Surrogate-model predictions

Compound, Symmetry, System, Theory, Migration barrier [eV]
SiO2, P3221, "Ge migration by the interstitial mechanism, α-quartz, charge -2", surrogate r2SCAN, 0.96
SiC, F-43m, "Ni migration by the interstitial mechanism, 3C, charge +1", surrogate r2SCAN, 1.66
YF3, Pnma, "Sc migration by the interstitial mechanism, orthorhombic, charge +3", surrogate r2SCAN, 1.89
θ-aluminium oxide, -, "interstitial Co diffusion, q = +3", ML-estimated r2SCAN, 1.47
anatase titania, -, "interstitial Ru diffusion, q = +3", ML-HSE06, 1.47
β-gallia, -, "interstitial N diffusion, q = -1", ML-r2SCAN, 1.31
tetragonal strontium titanium oxide, -, "interstitial Mo diffusion, q = +2", surrogate HSE06, 1.83
fcc metallic rhodium, -, Rh-vacancy-assisted migration of Rh-site Re, ML-r2SCAN, 1.99